Task: estimate the ML-DD-r2SCANH with spin-orbit coupling result for NpB2O6 (space group C2).
Answer: lowest direct band-to-band transition energy minus band gap in DD-r2SCANH 0.150 eV

Task: estimate the ML-DD-r2SCANH result for MgYb2O4 (space group Cmcm).
Answer: lowest direct band-to-band transition energy minus band gap in DD-r2SCANH 0.061 eV

Task: estimate the ML-DD-r2SCANH result for AsON9 (space group P2_1/c).
Answer: lowest direct band-to-band transition energy minus band gap in DD-r2SCANH 0.027 eV

Q: What does ML-DD-r2SCANH with spin-orbit coupling give for C10H11ClN2O2S (space group P-1)?
A: The lowest direct band-to-band transition energy minus band gap in DD-r2SCANH is 0.049 eV.

Q: What does ML-DD-r2SCANH with spin-orbit coupling give for LiTl5Ag4S10 (space group Pc)?
A: The lowest direct band-to-band transition energy minus band gap in DD-r2SCANH is 0.000 eV.

Task: estimate the ML-DD-r2SCANH with spin-orbit coupling result for NbO(AsO4) (space group P2_1/c).
Answer: lowest direct band-to-band transition energy minus band gap in DD-r2SCANH 0.023 eV

Q: What does ML-DD-r2SCANH with spin-orbit coupling give for LiMg2InS4 (space group P2/m)?
A: The lowest direct band-to-band transition energy minus band gap in DD-r2SCANH is 0.058 eV.

Q: What does ML-DD-r2SCANH with spin-orbit coupling give for Mg2Sb2O7 (space group Fd-3m)?
A: The lowest direct band-to-band transition energy minus band gap in DD-r2SCANH is 0.013 eV.

Q: What does ML-DD-r2SCANH with spin-orbit coupling give for AlGeSiTe (space group P-3m1)?
A: The lowest direct band-to-band transition energy minus band gap in DD-r2SCANH is 0.335 eV.

Task: estimate the ML-DD-r2SCANH with spin-orbit coupling result for Rb3Sc(PO4)2 (space group Pmma).
Answer: lowest direct band-to-band transition energy minus band gap in DD-r2SCANH 0.019 eV

Q: What does ML-DD-r2SCANH with spin-orbit coupling give for MgIrUO6 (space group P312)?
A: The lowest direct band-to-band transition energy minus band gap in DD-r2SCANH is 0.048 eV.

Task: estimate the ML-DD-r2SCANH with spin-orbit coupling result for ZnInGeN3 (space group P21).
Answer: lowest direct band-to-band transition energy minus band gap in DD-r2SCANH 0.000 eV

Q: What does ML-DD-r2SCANH with spin-orbit coupling give for Cs5CaTl2Bi3 (space group Cm)?
A: The lowest direct band-to-band transition energy minus band gap in DD-r2SCANH is 0.116 eV.

Q: What does ML-DD-r2SCANH with spin-orbit coupling give for BeTiO3 (space group R3c)?
A: The lowest direct band-to-band transition energy minus band gap in DD-r2SCANH is 0.047 eV.

Q: What does ML-DD-r2SCANH with spin-orbit coupling give for CsBaSnNbO6 (space group P6_3mc)?
A: The lowest direct band-to-band transition energy minus band gap in DD-r2SCANH is 0.011 eV.

Task: estimate the ML-DD-r2SCANH with spin-orbit coupling result for PbNi2O4 (space group Imma).
Answer: lowest direct band-to-band transition energy minus band gap in DD-r2SCANH 0.059 eV